# Neural-network predictions (not simulated directly)

We ran ML-HSE06 with spin–orbit coupling on the InₓGa₁₋ₓAs (x = 0.1875)/AlₓGa₁₋ₓAs (x = 0.875) heterojunction (substrate: Al₀.₃₇₅Ga₀.₆₂₅As(001)) (remark: this method failed a lab check) and found that its valence band offset of In₀.₁₈₇₅Ga₀.₈₁₂₅As with respect to Al₀.₈₇₅Ga₀.₁₂₅As is 0.59 eV. We ran ML-DFT-r2SCAN on the (104) surface of HfW3 [P4/nmm] and found that its surface energy per unit area is 2.97 J/m². We ran ML-r²SCAN and r²SCAN+rVV10 on CuGaGe₂P₄ [No. 82] and found that its static dielectric constant κ is 13.5. When the (001) Y₂Rh₂Bi surface [No. 65] is calculated with an ML model of the study of adsorption in HSE06+D4 (starting from r²SCAN's structures), the E_ads of CO (HSE06+D4) is -2.19 eV. When V_O⁰ in MgAs₂O₄ [No. 135] (at the O-rich extreme) is calculated with ML-DFT-r2SCAN, the formation energy E_f is 3.93 eV. We ran an ML model of a dielectric-dependent hybrid with spin–orbit coupling on the BaSnO₃/BaSnₓGe₁₋ₓO₃ (x = 0.5) heterojunction (substrate: AgNbO₃(001)) (remark: this method failed a lab check) and found that its conduction band offset of BaSn₀.₅Ge₀.₅O₃ with respect to BaSnO₃ is -1.29 eV. When the (110) Sc₄C₃ surface [No. 15] (from the bulk band edges) is calculated with ML-DFT-HSE06, the valence band maximum below the vacuum level is 3.18 eV. We ran ML-r²SCAN with HSE06's shift on glassy Hf–Mg–O (32.2 at.% Hf, 1.7 at.% Mg and 66.1 at.% O) (remark: a learned potential made the glass; this method failed a lab check) and found that its predicted Tauc optical gap is 5.48 eV. When CaGd₂I₂ [No. 164] is calculated with ML-r²SCAN+U+rVV10, the modulus of elasticity in shear is 15.5 GPa. We ran ML-DFT-r2SCAN on V_Yb⁰ in YbFe₃ [No. 221] (at the Yb-rich extreme) and found that its formation energy E_f is 2.15 eV. We ran ML-r²SCAN+rVV10 on amorphous Zr51Ta25Hf24 oxide (remark: a learned potential made the glass) and found that its formation energy per atom (E_form) is -3.51 eV per atom. When Fm-3m GeTe(110) on P63/mmc V2AlC(0001) is calculated with ML-r²SCAN+rVV10 (remark: this method failed a lab check), the separation work is 3.07 J/m². When glassy GaTeS (atomic ratio Ga:Te:S = 28:26:46) is calculated with ML-r²SCAN+D3 (remark: a learned potential made the glass), the predicted electronic gap not counting tail states is 1.26 eV. We ran ML-r²SCAN+rVV10 on glassy Si–Y–Mg–O–N (33.2 at.% Si, 5.8 at.% Y, 2.5 at.% Mg, 20.5 at.% O and 38 at.% N) (remark: a learned potential made the glass) and found that its formation energy per atom (E_form) is -1.82 eV per atom. We ran an ML model of the study of adsorption in HSE06+D4 (starting from r²SCAN's structures) on the (0001) AlZr₄Se₈ surface [No. 166] and found that its adsorption energy ΔE_N calculated with HSE06+D4 is -0.48 eV. When Sr₂Mg₆Zn [No. 12] is calculated with ML-DFT-r2SCAN, the formation energy is -0.05 eV per atom.